Surrogate-model predictions for known or invented materials (not first-principles results)

SrBe2Sb2 (P-3m1, #164), Sb_{i} defect, growth conditions most conducive to defect formation; ML-r²SCAN+rVV10 with HSE06 band edges (remark: further charges may be stable); formation energy (EF = Eg/2): 3.64 eV
KNbO$_3$ (P2$_1$/c), Tm replacing K, in the growth that favours it most; ML-r²SCAN with HSE06 band edges (remark: further charges may be stable); formation energy (EF = Eg/2): -1.46 eV
Sc2Si2S7 (C2/c, #15), F_{S} defect, growth conditions most conducive to defect formation; ML-r²SCAN with HSE06 band edges (remark: further charges may be stable); formation energy (EF = Eg/2): 0.68 eV
Zn5Po3Se2 (I-4m2, #119), Se_{Po} defect, growth conditions most conducive to defect formation; ML-r²SCAN with HSE06 band edges (remark: further charges may be stable); formation energy (EF = Eg/2): -0.05 eV
SrLa2Al2O7 (I4/mmm), interstitial Cl; an ML model of the study of a defect (r²SCAN, against HSE06's band edges) (remark: further charges may be stable); ΔEf of the defect at midgap under optimal growth conditions for its formation: 4.87 eV
ordered In0.5Ga0.5P (R3m, #160), Ca_{In} defect, growth conditions most conducive to defect formation; ML-r²SCAN with HSE06 band edges (remark: further charges may be stable); formation energy (EF = Eg/2): 1.89 eV
Pb2Te5 (P1, #1), H_{i} defect; an ML model of the study of a defect (r²SCAN+rVV10, against HSE06's band edges) (remark: further charges may be stable); ΔEf of the defect at midgap under optimal growth conditions for its formation: 1.26 eV
AgMg2InSe4 (I-42m), Sr on Ag's site, in the growth that favours it most; ML-r²SCAN+rVV10 with HSE06 band edges (remark: further charges may be stable); formation energy (EF = Eg/2): 1.28 eV
AlV3O9 (C2/c, #15), N_{O} defect, growth conditions most conducive to defect formation; ML-r²SCAN with HSE06 band edges (remark: further charges may be stable); formation energy (EF = Eg/2): 4.29 eV
MgTe (P63/mmc), Sm on Mg's site; an ML model of the study of a defect (r²SCAN+rVV10, against HSE06's band edges) (remark: further charges may be stable); ΔEf of the defect at midgap under optimal growth conditions for its formation: -0.34 eV
Ca2Al2O5 (Ima2), La on Ca's site, in the growth that favours it most; ML-r²SCAN with HSE06 band edges (remark: further charges may be stable); formation energy (EF = Eg/2): -0.47 eV
Tl3InBSeS3 (P21/c, #14), As_{S} defect; an ML model of the study of a defect (r²SCAN+rVV10, against HSE06's band edges) (remark: further charges may be stable); ΔEf of the defect at midgap under optimal growth conditions for its formation: 0.72 eV
LaHfBO5 (P31), F on O's site, in the growth that favours it most; ML-r²SCAN with HSE06 band edges (remark: further charges may be stable); formation energy (EF = Eg/2): -0.56 eV
TaRuAs (F-43m, #216), Sn_{As} defect, growth conditions most conducive to defect formation; ML-r²SCAN with HSE06 band edges (remark: further charges may be stable); formation energy (EF = Eg/2): 0.48 eV
GeSe2 (P21/c, #14), I_{Ge} defect, growth conditions most conducive to defect formation; ML-r²SCAN+rVV10 with HSE06 band edges (remark: further charges may be stable); formation energy (EF = Eg/2): 1.88 eV
KSi2As3 (C2/c, #15), V_{As} defect, growth conditions most conducive to defect formation; ML-r²SCAN+rVV10 with HSE06 band edges (remark: further charges may be stable); formation energy (EF = Eg/2): 1.71 eV
TiO2 (Pbca, #61), Ga_{Ti} defect; an ML model of the study of a defect (r²SCAN, against HSE06's band edges) (remark: further charges may be stable); ΔEf of the defect at midgap under optimal growth conditions for its formation: 0.63 eV
TlAlGeS3 (P21/m, #11), P_{S} defect, growth conditions most conducive to defect formation; ML-r²SCAN with HSE06 band edges (remark: further charges may be stable); formation energy (EF = Eg/2): 0.25 eV
ZnV2O6 (Pbcn), interstitial Fe; an ML model of the study of a defect (r²SCAN, against HSE06's band edges) (remark: further charges may be stable); ΔEf of the defect at midgap under optimal growth conditions for its formation: -0.25 eV
Sr2Bi2O2Se3 (C2/m, #12), H_{i} defect, growth conditions most conducive to defect formation; ML-r²SCAN with HSE06 band edges (remark: further charges may be stable); formation energy (EF = Eg/2): 0.91 eV
Ca3Ga4O9 (Cmm2), interstitial Ag; an ML model of the study of a defect (r²SCAN, against HSE06's band edges) (remark: further charges may be stable); ΔEf of the defect at midgap under optimal growth conditions for its formation: 1.39 eV
SrMnO2 (Pmmn, #59), Ti_{O} defect; an ML model of the study of a defect (r²SCAN, against HSE06's band edges, with one trapped carrier's self-interaction removed) (remark: further charges may be stable); ΔEf of the defect at midgap under optimal growth conditions for its formation: 4.97 eV
Zn2TeS (Cm), F on Te's site, in the growth that favours it most; ML-r²SCAN with HSE06 band edges (remark: further charges may be stable); formation energy (EF = Eg/2): 1.27 eV
RbNa2BO3 (Pmmn, #59), Si_{B} defect, growth conditions most conducive to defect formation; ML-r²SCAN with HSE06 band edges (remark: further charges may be stable); formation energy (EF = Eg/2): 1.77 eV